ML-r2SCAN+rVV10 predicts that amorphous Ga53In17Si17Zn13 oxide (remark: a learned potential made the glass) has a Young's modulus E of 99 GPa.

ML-r2SCAN+rVV10 gives a-Si60P31O9 (2.881 g/cc) (remark: a learned potential made the glass) a Young's modulus E of 138 GPa.

ML-r2SCAN+rVV10 predicts that amorphous Sn44In39Ge17 oxide (remark: a learned potential made the glass) has a Young's modulus E of 111 GPa.

ML-r2SCAN+rVV10 predicts that a-Si0.77Ca0.23O0.39N0.92 (remark: a learned potential made the glass) has a Young's modulus E of 154 GPa.

ML-r2SCAN+rVV10 predicts that a-Se30Ge29Te24As17 (remark: a learned potential made the glass) has a Young's modulus E of 22 GPa.

ML-r2SCAN+rVV10 predicts that a-SiO2-K2O-P2O5 (molar ratio 87:7.3:5.6) (remark: a learned potential made the glass) has a Young's modulus E of 50 GPa.

ML-r2SCAN+rVV10 gives amorphous As48Al38P14 oxide (remark: a learned potential made the glass) a Young's modulus E of 63 GPa.

ML-r2SCAN+rVV10 predicts that a-Se54Ge25S21 (remark: a learned potential made the glass) has a Young's modulus E of 13 GPa.

ML-r2SCAN+rVV10 gives amorphous Si91N7C2 at 2.216 g/cm³ (remark: a learned potential made the glass) a Young's modulus E of 114 GPa.

ML-r2SCAN+rVV10 gives amorphous Si67B23Zr10 oxynitride with 15% N (remark: a learned potential made the glass) a Young's modulus E of 73 GPa.

ML-r2SCAN+rVV10 predicts that a-B42O36C22 (3.236 g/cc) (remark: a learned potential made the glass) has a Young's modulus E of 518 GPa.

ML-r2SCAN gives amorphous Fe35W14Co31Si20 (remark: a learned potential made the glass; the modulus is about 15% above a fully relaxed glass's) a Young's modulus E of 179 GPa.

ML-r2SCAN+rVV10 gives a-Zn84N8H4C4 (2.281 g/cc) (remark: a learned potential made the glass) a Young's modulus E of 93 GPa.

ML-r2SCAN+rVV10 gives a-Se48Te28Sb24 (remark: a learned potential made the glass) a Young's modulus E of 19 GPa.

ML-r2SCAN+rVV10 gives a-Ta2O5-TiO2-Al2O3-SiO2 (molar ratio 38.5:40:9.6:11.9) (remark: a learned potential made the glass) a Young's modulus E of 97 GPa.

ML-r2SCAN+rVV10 predicts that amorphous N85Si15 oxynitride with 48% N (remark: a learned potential made the glass) has a Young's modulus E of 41 GPa.

ML-r2SCAN+rVV10 predicts that a-Al2O3-P2O5 (molar ratio 67:33) (remark: a learned potential made the glass) has a Young's modulus E of 98 GPa.

ML-r2SCAN+rVV10 gives a-Te94As6 (remark: a learned potential made the glass) a Young's modulus E of 19 GPa.

ML-r2SCAN+rVV10 gives a-Al2O3-Ga2O3-SiO2 (molar ratio 47:23.9:29.1) (remark: a learned potential made the glass) a Young's modulus E of 124 GPa.

ML-r2SCAN+rVV10 gives a-H0.4N0.3B0.2Si0.1 (2.285 g/cc) (remark: a learned potential made the glass) a Young's modulus E of 156 GPa.

ML-r2SCAN+rVV10 predicts that a-GeO2-ZnO (molar ratio 56:44) (remark: a learned potential made the glass) has a Young's modulus E of 74 GPa.

ML-r2SCAN+rVV10 gives amorphous As32Ge33S35 (remark: a learned potential made the glass) a Young's modulus E of 33 GPa.

ML-r2SCAN+rVV10 predicts that a-Ra74H26 (2.521 g/cc) (remark: a learned potential made the glass) has a Young's modulus E of 35 GPa.

ML-r2SCAN+rVV10 gives a-Ga2O3-La2O3 (25 mol% La2O3, balance Ga2O3) (remark: a learned potential made the glass) a Young's modulus E of 96 GPa.

ML-r2SCAN+rVV10 predicts that a-Ca45As28Sb27 (remark: a learned potential made the glass) has a Young's modulus E of 39 GPa.

ML-r2SCAN predicts that a-Ta62N22Cu16 (remark: a learned potential made the glass; the modulus is about 15% above a fully relaxed glass's) has a Young's modulus E of 185 GPa.

ML-r2SCAN+rVV10 predicts that amorphous B60P18Hf16In6 oxide (remark: a learned potential made the glass) has a Young's modulus E of 52 GPa.

ML-r2SCAN+rVV10 gives a-ZnO-Ga2O3-In2O3 (25.9 mol% Ga2O3 and 14 mol% In2O3, balance ZnO) (remark: a learned potential made the glass) a Young's modulus E of 100 GPa.

ML-r2SCAN+rVV10 predicts that a-SiO2-Nb2O5-B2O3 (molar ratio 51.9:25.2:23) (remark: a learned potential made the glass) has a Young's modulus E of 50 GPa.

ML-r2SCAN gives W67Hf13Co13B7 amorphous alloy (remark: a learned potential made the glass; the modulus is about 15% above a fully relaxed glass's) a Young's modulus E of 192 GPa.

ML-r2SCAN+rVV10 gives a-Te44Se29Sb16In11 (remark: a learned potential made the glass) a Young's modulus E of 22 GPa.

ML-r2SCAN+rVV10 gives amorphous Ta44Hf39Ti17 oxide (remark: a learned potential made the glass) a Young's modulus E of 114 GPa.